Machine-learning estimates, not calculations

- SiC in F-43m, substitutional Hf on the C sublattice diffusing with a C vacancy, q = -1, 3C: ML-estimated r2SCAN migration barrier 4.83 eV